Q: What does ML-r²SCAN+U+rVV10 give for the cadmium manganese chloride CdMn3Cl8 (R-3m, No. 166)?
A: The volume magnetization μ0M is 0.01 T.

Q: What does ML-r²SCAN give for Ti3Fe36Te3Rh2 (I4/mmm, No. 139)?
A: The volume magnetization μ0M is 1.90 T.